Machine-learning estimates, not calculations

Within ML-predicted HSE06, a defect pair of substitutional Sn on the Hf site and an O self-interstitial in ferroelectric orthorhombic HfO2 (remark: shallow levels aren't counted) is found to have a (2−/0) thermodynamic transition level above the valence band edge of 2.31 eV.